amorphous Si28Sb6Se46Te20 was studied in an ML model of a learned potential, where its dens. equals 3.69 g/cm³.
Within an ML model of a learned potential, glassy La₂₁.₉Si₁₄.₂Y₄.₅O₄₂.₈N₁₆.₇ is found to have a dens. of 5.19 g/cm³.
amorphous Si85Al15 oxynitride with 19% N was studied in an ML model of a learned potential, where its dens. equals 2.46 g/cm³.
amorphous Si57La43 oxide was studied in an ML model of a learned potential, where its dens. equals 4.21 g/cm³.
Within an ML model of a learned potential, amorphous Ge15As18Se35Te32 is found to have a dens. of 4.67 g/cm³.
Within an ML model of a learned potential, glassy GaGeSiAsS (atomic ratio Ga:Ge:Si:As:S = 9:27:11:18:35) is found to have a dens. of 3.56 g/cm³.
Within an ML model of a learned potential, amorphous Si₀.₇₉Sc₀.₁₂Y₀.₀₉O₁.₄₂₆N₀.₃₁₃ is found to have a dens. of 2.80 g/cm³.
glassy Si₂₄.₁Mg₁₈.₉O₃₆.₄N₂₀.₅ was studied in an ML model of a learned potential, where its dens. equals 2.78 g/cm³.
glassy Si₁₆.₄Ta₉.₃Ti₄.₂Al₂.₃O₆₇.₈ was studied in an ML model of a learned potential, where its dens. equals 3.74 g/cm³.
glassy GeSiSe (atomic ratio Ge:Si:Se = 29:16:55) was studied in an ML model of a learned potential, where its dens. equals 3.99 g/cm³.
Within an ML model of a learned potential, glassy GeTeSe (atomic ratio Ge:Te:Se = 13:64:23) is found to have a dens. of 5.17 g/cm³.
glassy Si₁₇.₆Mg₁₂.₉Sc₈.₆O₆₀.₉ was studied in an ML model of a learned potential, where its dens. equals 2.84 g/cm³.